However they are worded, all statements below give machine-learned estimates of the named method's results, not calculations or measurements. Some random noise has been added.

For a system consisting of the (S_As + H_As) complex in AlAs (aluminum arsenide), the ML-predicted HSE06 pairing energy (neutral defects, positive if bound) is 1.3 eV.
Modelling C on O's site next to interstitial Sc in rutile TiO2 (P42/mnm) with ML-predicted HSE06, one finds that the E$_{bind}$ (neutral defects, positive if bound) is 2.1 eV.
Our ML-predicted HSE06 estimate of the association energy (energy cost of separating the pair) for neutral pair from neutral constituents for the Fᵢ–Ruᵢ complex in zinc blende CdTe is 1.3 eV.
The ML-predicted HSE06 data give the association energy (neutral pair from neutral constituents, positive = bound) for a complex of sodium at the silicon position and the niobium interstitial in Si2N2O (Cmc21, No. 36) as about 8.6 eV.
For the carbon–tantalum complex (C_Hf–Ta_i) in ferroelectric orthorhombic HfO2, we find the ML-predicted HSE06 binding energy of the complex for neutral pair from neutral constituents (positive if bound) to be 4.8 eV.
For the N_Se–C_i center in 2H-tungsten(IV) selenide, ML-predicted HSE06 gives the pair binding energy (energy released on pairing) for neutral defects as about 1.1 eV.
Q: What is the ML-predicted HSE06 binding energy of the complex (positive if bound) for neutral pair from neutral constituents for the complex formed by a Ti atom occupying a Si lattice site and a Bi atom occupying a C lattice site (Ti_Si–Bi_C) in 4H-silicon carbide? A: 1.67 eV.
The value we adopt for the ML-predicted HSE06 complex binding energy for neutral pair from neutral constituents (positive if bound) of a defect pair of an interstitial chromium atom and an interstitial aluminum atom in 2H-MoS$_{2}$ is about 0.8 eV.
ML-predicted HSE06 | the Pt-on-Te substitution and an empty Te lattice site side by side in MoTe2 monolayer | complex binding energy (sum of the two neutral formation energies minus that of the neutral pair) | about 1.2 eV
Property: pair binding energy for neutral defects (> 0 is attractive); system: a defect pair of substitutional Se on the O site and substitutional N on the O site in tetragonal GeO₂; ML-predicted HSE06 value: 0.7 eV.
With the ML-predicted HSE06 functional, the pair binding energy (energy cost of separating the pair) for neutral pair from neutral constituents for the ruthenium-lithium pair (Ruᵢ–Liᵢ) in cubic ZnTe works out to 0.6 eV.
Based on ML-predicted HSE06, the association energy (neutral defects, energy cost of separating the pair) for Bi$_\text{Sr}$-W$_\text{i}$ in antiferrodistortive SrTiO$_{3}$ is estimated at 1.48 eV.
Note on an Y_B-F_i pair in hexagonal BN: binding energy (positive if they attract) (between neutral defects) with ML-predicted HSE06 is about 1.9 eV.
If you need the complex binding energy (neutral pair from neutral constituents, positive if bound) for W incorporated on the Si sublattice paired with Be incorporated on the Si sublattice in 4H-carborundum (P63mc), ML-predicted HSE06 gives 1.33 eV.
When the (Pt_i + Si_O) complex in cassiterite (tin dioxide) is treated with ML-predicted HSE06, the E_bind (positive = bound) for neutral pair from neutral constituents is about 4.7 eV.
Estimated association energy (neutral pair from neutral constituents, positive means attraction) for the (Au_i + V_N) complex in GaN (gallium nitride) (ML-predicted HSE06): 5.8 eV.
